{"compound": "Yb on AlN(000-1)", "method": "ML-DFT (r2SCAN)", "interfacial energy γ [J/m^2]": 1.32}
{"compound": "InGaP2 (110) with a Li overlayer", "method": "ML-DFT (r2SCAN)", "interfacial energy γ [J/m^2]": -2.92}
{"compound": "ZnS (001) with a Pt2Si overlayer", "method": "ML-DFT (r2SCAN)", "interfacial energy γ [J/m^2]": 1.27}
{"compound": "InP (001) with a TiGe2 overlayer", "method": "ML-DFT (r2SCAN)", "interfacial energy γ [J/m^2]": 0.77}
{"compound": "Ge (001) with an ErS overlayer", "method": "ML-DFT (r2SCAN)", "interfacial energy γ [J/m^2]": 0.50}
{"compound": "α-Ga2O3 (11-20) with a Ru overlayer", "method": "ML-DFT (r2SCAN)", "interfacial energy γ [J/m^2]": 2.95}
{"compound": "3C-SiC (001) with a NbH2 overlayer", "method": "ML-DFT (r2SCAN)", "interfacial energy γ [J/m^2]": 1.39}
{"compound": "Ga2AsSb (001) with a Pd overlayer", "method": "ML-DFT (r2SCAN)", "interfacial energy γ [J/m^2]": -1.91}
{"compound": "AlSb (001) with a VPt2 overlayer", "method": "ML-DFT (r2SCAN)", "interfacial energy γ [J/m^2]": -0.11}
{"compound": "Tb on BeTe(110)", "method": "ML-DFT (r2SCAN)", "interfacial energy γ [J/m^2]": -1.88}
{"compound": "CdZnTe2 (001) with a PdGa overlayer", "method": "ML-DFT (r2SCAN)", "interfacial energy γ [J/m^2]": 0.88}
{"compound": "GdSi on AlN(0001)", "method": "ML-DFT (r2SCAN)", "interfacial energy γ [J/m^2]": 1.73}
{"compound": "diamond (111) with a ZrAg overlayer", "method": "ML-DFT (r2SCAN)", "interfacial energy γ [J/m^2]": 2.34}
{"compound": "Ge (110) with a TiS overlayer", "method": "ML-DFT (r2SCAN)", "interfacial energy γ [J/m^2]": 1.08}
{"compound": "Ge (001) with a PdSb2 overlayer", "method": "ML-DFT (r2SCAN)", "interfacial energy γ [J/m^2]": 0.79}
{"compound": "ScCo on CdSe(0001)", "method": "ML-DFT (r2SCAN)", "interfacial energy γ [J/m^2]": -0.58}
{"compound": "Y3Si5 on BP(001)", "method": "ML-DFT (r2SCAN)", "interfacial energy γ [J/m^2]": 0.63}
{"compound": "AlN (10-10) with a Ti3Au overlayer", "method": "ML-DFT (r2SCAN)", "interfacial energy γ [J/m^2]": 1.68}
{"compound": "Ca5Si3 on ZnTe(001)", "method": "ML-DFT (r2SCAN)", "interfacial energy γ [J/m^2]": -1.19}
{"compound": "InAlAs2 (001) with a ScPd2Ga overlayer", "method": "ML-DFT (r2SCAN)", "interfacial energy γ [J/m^2]": 0.41}
{"compound": "AlGaSb2 (110) with a Ti5Si3 overlayer", "method": "ML-DFT (r2SCAN)", "interfacial energy γ [J/m^2]": 1.06}
{"compound": "CdS (0001) with a CuTe overlayer", "method": "ML-DFT (r2SCAN)", "interfacial energy γ [J/m^2]": 0.40}
{"compound": "Si (001) with a Zr6FeAl2 overlayer", "method": "ML-DFT (r2SCAN)", "interfacial energy γ [J/m^2]": -0.34}
{"compound": "diamond (111) with a ZrIr2 overlayer", "method": "ML-DFT (r2SCAN)", "interfacial energy γ [J/m^2]": 3.53}